Machine-learning estimates, not calculations

According to ML-estimated DFT-HSE06, Au on the C site neighboring B on the Si site in 3C-carborundum has an association energy ((Au_{C}–B_{Si})′′ from Au_{C}′ + B_{Si}′, > 0 is attractive) of 0.99 eV.
According to surrogate DFT-HSE06, Al on the Zr site neighboring Li on the Zr site in monoclinic zirconium oxide has an association energy (neutral defects, > 0 is attractive) of 1.37 eV.
At the ML-estimated DFT-HSE06 level, Sb on the La site neighboring an O-site vacancy in hexagonal lanthanum(III) oxide shows an association energy ((Sb_{La}–V_{O})′′′ from Sb_{La}′′ + V_{O}′, > 0 is attractive) of 1.31 eV.
At the ML-DFT-HSE06 level, Te on O's site next to interstitial Cu in cubic Y2O3 in Ia-3 shows an association energy ((Te_{O}–Cu_{i})^•••• from Te_{O}^•• + Cu_{i}^••, > 0 is attractive) of -0.67 eV.
According to ML-predicted DFT-HSE06, Nb on the Hf site neighboring Sn on the Hf site in hafnium dioxide in Pca21, #29 has an association energy ((Nb_{Hf}–Sn_{Hf})′′′′′′ from Nb_{Hf}′′′′ + Sn_{Hf}′′, > 0 is attractive) of -0.72 eV.
According to surrogate DFT-HSE06, Sb on Zr's site next to Ti on Hf's site in HfZrO4 in Pc (an ordered alloy) has an association energy ((Sb_{Zr}–Ti_{Hf})′′′′ from Sb_{Zr}′′ + Ti_{Hf}′′, > 0 is attractive) of -0.25 eV.
According to ML-estimated DFT-HSE06, Si on Ga's site next to interstitial C in beta-Ga2O3 in C2/m has an association energy (neutral defects, > 0 is attractive) of 0.16 eV.
At the ML-predicted DFT-HSE06 level, substitutional Ag neighboring the Cr interstitial in c-elemental silicon shows an association energy ((Ag_{Si}–Cr_{i})^• from Ag_{Si}^× + Cr_{i}^•, > 0 is attractive) of 1.03 eV.
According to ML-predicted DFT-HSE06, Pt on Ge's site next to interstitial Fe in zinc-blende SiGe in F-43m (an ordered alloy) has an association energy (Fermi energy at the valence band edge, > 0 is attractive) of 0.43 eV.
According to surrogate DFT-HSE06, I on the O site neighboring the Co interstitial in cubic indium sesquioxide has an association energy ((I_{O}–Co_{i})^•••••• from I_{O}^••• + Co_{i}^•••, > 0 is attractive) of -2.12 eV.
According to ML-DFT-HSE06, N on Ge's site next to interstitial Cr in diamond-cubic Ge in Fd-3m has an association energy (neutral defects, > 0 is attractive) of 2.01 eV.
According to ML-estimated DFT-HSE06, Ca on the B site neighboring a N-site vacancy in boron nitride in F-43m, #216 has an association energy ((Ca_{B}–V_{N})^• from Ca_{B}^× + V_{N}^•, > 0 is attractive) of 4.25 eV.
At the ML-predicted DFT-HSE06 level, Sc on the Ce site neighboring the N interstitial in ceria (cerium(IV) oxide) shows an association energy ((Sc_{Ce}–N_{i})^× from Sc_{Ce}′ + N_{i}^•, > 0 is attractive) of 0.96 eV.
According to ML-estimated DFT-HSE06, Zr on the Si site neighboring the vanadium interstitial in quartz (silicon dioxide) in P3221, #154 has an association energy ((Zr_{Si}–vanadium_{i})′ from Zr_{Si}^× + vanadium_{i}′, > 0 is attractive) of 1.11 eV.
At the surrogate DFT-HSE06 level, Nb on the Al site neighboring Ti on the Al site in alpha-aluminium oxide in R-3c, #167 shows an association energy ((Nb_{Al}–Ti_{Al})′′′ from Nb_{Al}′′ + Ti_{Al}′, > 0 is attractive) of 0.23 eV.
According to ML-estimated DFT-HSE06, Ga on the Ge site neighboring the Ni interstitial in hexagonal germanium oxide has an association energy ((Ga_{Ge}–Ni_{i})^• from Ga_{Ge}′ + Ni_{i}^••, > 0 is attractive) of 2.28 eV.
At the estimated DFT-HSE06 level, W on the Cd site neighboring the K interstitial in zinc blende cadmium(II) telluride in F-43m, #216 shows an association energy (Fermi energy at the conduction band edge, > 0 is attractive) of 0.17 eV.
According to ML-predicted DFT-HSE06, the Cu interstitial neighboring a Zn interstitial in wurtzite zinc(II) oxide has an association energy (Fermi energy at the conduction band edge, > 0 is attractive) of -0.19 eV.
According to ML-estimated DFT-HSE06, Ba on Be's site next to F on O's site in wurtzite BeO in P63mc has an association energy ((Ba_{Be}–F_{O})^• from Ba_{Be}^× + F_{O}^•, > 0 is attractive) of 1.18 eV.
At the ML-DFT-HSE06 level, Hf on the Ga site neighboring S on the N site in alpha-gallium(III) nitride shows an association energy (Fermi energy at mid-gap, > 0 is attractive) of -0.75 eV.
According to ML-DFT-HSE06, Fe on Sn's site next to Sb on Sn's site in rutile SnO2 in P42/mnm has an association energy (Fermi energy at mid-gap, > 0 is attractive) of 0.11 eV.
At the surrogate DFT-HSE06 level, Mg on the In site neighboring the K interstitial in CuAu-I ordered In0.5Ga0.5As in P-4m2, #115 (alloy with ordered site occupancy) shows an association energy (Fermi energy at mid-gap, > 0 is attractive) of 0.36 eV.
According to estimated DFT-HSE06, As on In's site next to B on In's site in zinc-blende InP in F-43m has an association energy ((As_{In}–B_{In})^•• from As_{In}^•• + B_{In}^×, > 0 is attractive) of 0.03 eV.
According to surrogate DFT-HSE06, a Ti-on-O antisite neighboring the Li interstitial in anatase titania in I41/amd, #141 has an association energy ((Ti_{O}–Li_{i})^••• from Ti_{O}^•• + Li_{i}^•, > 0 is attractive) of 0.05 eV.